Approximate values: calculated results with some random noise added.

The value we adopt for the approximate r²SCAN+rVV10 with HSE06 band edges Schottky barrier to the conduction band of Cu$_3$Au(111) deposited on BeAl$_2$O$_4$(100) is about 5.35 eV.
Turning to Ca on Al's site next to Hf on Al's site in wurtzite AlN (P63mc), the approximate r2SCAN binding energy of the complex for Ca$_\text{Al}^{-}$ + Hf$_\text{Al}^{0}$ ⇌ (Ca$_\text{Al}$–Hf$_\text{Al}$)$^{-}$ (positive = bound) amounts to about 0.22 eV.
Estimated barrier height for electrons going from InAs to B for R-3m B(10-11) on F-43m InAs(111)A (approximate r²SCAN+rVV10 with HSE06 band edges): about 2.02 eV.
System: Mg$_2$Ga$_2$Se$_5$ (2L) (remark: this method failed a lab check: work of separation); functional: approximate r²SCAN+rVV10; W$_{sep}$: about 0.04 J/m^2.
For a vertical PtSe$_2$/Sb$_2$Te$_3$ heterostructure of monolayers, the approximate r²SCAN+rVV10 with HSE06 band edges barrier height for electrons going from Sb$_2$Te$_3$ to PtSe$_2$ is about 0.34 eV.
Within the approximate r2SCAN approximation, the total energy with the impurity replacing N in the first atomic layer of Al$_{0.25}$Ga$_{0.75}$N minus that with it at the main interface site for Al$_{0.25}$Ga$_{0.75}$N on (0001) GaN with C substitution for N at the interface (2.85 x 10^14 cm^-2) takes the value about 0.13 eV.
Note on a crystalline NiW gate electrode on a-HfSiO$_4$ (remark: a learned potential made the glass): unrelaxed work of separation with approximate r2SCAN is 2.03 J/m^2.
System: Hg0.125Cd0.875S0.9375Se0.0625/MgS0.5625Se0.1875Te0.25 on InP(001); functional: approximate HSE06 with spin–orbit coupling; barrier height for holes going from Hg$_{0.125}$Cd$_{0.875}$S$_{0.9375}$Se$_{0.0625}$ to MgS$_{0.5625}$Se$_{0.1875}$Te$_{0.25}$: -0.32 eV.
Method: approximate r2SCAN; property: binding energy of the complex for C$_\text{B}^{+}$ + Va$_\text{N}^{+}$ ⇌ (C$_\text{B}$–Va$_\text{N}$)$^{2+}$ (positive = bound); structure: C$_\text{B}$–Va$_\text{N}$ in BN (No. 216) (remark: C_B–v_N can rearrange into a lower defect; v_N can rearrange into a lower defect); value: -0.1 eV.
With the approximate r2SCAN functional, the solute-vacancy binding energy (positive when binding is favorable) for Au-vacancy-assisted migration of Au-site In in Au works out to 0.1 eV.
The approximate r2SCAN functional places the segregation energy from bulk In$_{0.5}$Ga$_{0.5}$As for boron incorporated on aluminum, gallium or indium sites at the interface between In$_{0.5}$Al$_{0.5}$As and the In$_{0.5}$Ga$_{0.5}$As(001) substrate (1.44 x 10^14 cm^-2) at about -0.1 eV.
In the approximate HSE06 description of C$_\text{O}$–Ta$_\text{Hf}$ in HfZrO$_4$ (No. 7, alloy with ordered site occupancy), the metastable (2+/+) charge transition level below the CBM is about 2.95 eV.
